Estimated by a model fitted to DFT

| Formula | Method | Remark | Ideal work of separation [J/m^2] |
|---|---|---|---|
| La3TaO7(110) with a calcium fluoride (111) overlayer | ML-predicted r²SCAN+rVV10 | - | 0.8 |
| P21/m ZrTe3(001) on I4/mmm In(001) | ML-predicted r²SCAN+rVV10 | - | 0.6 |
| gallium fluoride (01-12) with an aluminum phosphate (10-10) overlayer | ML-predicted r²SCAN+rVV10 | - | 1.4 |
| cesium dichloroiodide (01-12) with a ScNiSb(110) overlayer | ML-predicted r²SCAN+rVV10 | - | 2 |
| Co2FeSi(111) with a zirconium pentatelluride (010) overlayer | ML-predicted r²SCAN+rVV10 | - | 1.8 |
| palladium silicide (10-10) with a Cu3Al(100) overlayer | ML-predicted r²SCAN+rVV10 | - | 3.1 |
| magnesium germanium phosphide (101) with a silver aluminum selenide (101) overlayer | ML-predicted r²SCAN+rVV10 | - | 1 |
| palladium(001)/rutile-type silica(100) | ML-predicted r²SCAN+rVV10 | this method failed a lab check: a work of adhesion's change between two substrates | 0.5 |